Machine-learning estimates for materials that may not exist (not first-principles results)

ScAl13Cd3BiO26 in R3m by ML-r2SCAN → conduction-band effective mass 1.71 mₑ
CsMgTeF in P2₁/m, #11 by ML-r²SCAN+rVV10 → conduction-band effective mass 0.35 mₑ
V₆In₂As₂O₁₅ in P1̄, #2 by ML-r²SCAN+U → conduction-band effective mass 8.1 mₑ
Sr7Li8Ag5Cl27 in Cmcm by ML-r2SCAN → conduction-band effective mass 0.55 mₑ
ordered Na₀.₅Li₁.₅YMo₉Se₁₂ in Cc, #9 by ML-r2SCAN → conduction-band effective mass 4.8 mₑ
ordered Sc₀.₂Ga₀.₈N in R3m, #160 by ML-r2SCAN → conduction-band effective mass 0.230 mₑ
SbAsSe₃ in P3₁, #144 by ML-r²SCAN+rVV10 → conduction-band effective mass 0.41 mₑ
InSnF₃ in Cmc2₁, #36 by ML-r²SCAN+rVV10 → conduction-band effective mass 0.69 mₑ
C₁₆H₈Te₄Se₄ in I4/mmm, #139 by ML-r²SCAN+rVV10 → conduction-band effective mass 0.89 mₑ
Gd₂Zr₂O₇ in P3̄m1, #164 by ML-r²SCAN+rVV10 → conduction-band effective mass 0.96 mₑ
Hf₃BN₅ in P4/ncc, #130, carriers: electrons by ML-HSE06 with spin-orbit coupling where it matters, over all directions → conduction-band effective mass 0.66 mₑ
KNd₂CuSe₄ in C2/m, #12 by ML-r²SCAN+rVV10, without spin-orbit coupling, over all directions → conduction-band effective mass 0.57 mₑ
C₂₄H₃₄N₂O₂Si₂ in P1̄, #2 by ML-r²SCAN+rVV10 → conduction-band effective mass 6.3 mₑ
K₂MgGeTe₄ in P3₁21, #152 by ML-r²SCAN+rVV10 → conduction-band effective mass 0.50 mₑ
Ca₂RhSbO₆ in P2₁/c, #14 by ML-r2SCAN → conduction-band effective mass 1.47 mₑ
Na₂SrMgAs₂ in Pmc2₁, #26 by ML-r2SCAN → conduction-band effective mass 0.160 mₑ
Na₃Zn₄InF₁₂ in Pm, #6 by ML-r2SCAN → conduction-band effective mass 0.80 mₑ
In₂SnS in I4̄2d, #122 by ML-r2SCAN → conduction-band effective mass 0.055 mₑ
In₂GeW₃O₁₂ in C2, #5 by ML-r2SCAN → conduction-band effective mass 3.0 mₑ
CuVCl4 in P-1 by ML-r²SCAN+U+rVV10 → conduction-band effective mass 6.5 mₑ
Sr₂CaNpO₆ in P2₁/c, #14 by ML-r2SCAN → conduction-band effective mass 21.0 mₑ
Ga-1212 (Sr₂PrCu₂GaO₇) by ML-r2SCAN → conduction-band effective mass 1.03 mₑ
YbAgMo₂O₈ in I4̄, #82 by ML-HSE06 with spin-orbit coupling where it matters, over all directions → conduction-band effective mass 22.8 mₑ
NaIF8 in P4/nmm by ML-r2SCAN → conduction-band effective mass 1.17 mₑ
Na2PtSeS in Cmc21 by ML-r²SCAN+rVV10 → conduction-band effective mass 0.56 mₑ
AgScS2 in Pnma by ML-r2SCAN → conduction-band effective mass 1.11 mₑ
NaAsS₂ in C2/c, #15, carriers: electrons by ML-HSE06 with spin-orbit coupling where it matters, over all directions → conduction-band effective mass 0.52 mₑ
LiZnGaF6 in P42nm by ML-r2SCAN → conduction-band effective mass 0.55 mₑ
K₂RbNp₃Se₆ in C2/m, #12 by ML-r²SCAN+rVV10 → conduction-band effective mass 0.43 mₑ
KSnSeBr in P1̄, #2 by ML-r²SCAN+rVV10 → conduction-band effective mass 0.47 mₑ
Ca₂Mn₂OSe₂F₂ in I4/mmm, #139 by ML-r2SCAN → conduction-band effective mass 1.20 mₑ
CaSiSO₆ in P312, #149 by ML-r2SCAN → conduction-band effective mass 0.72 mₑ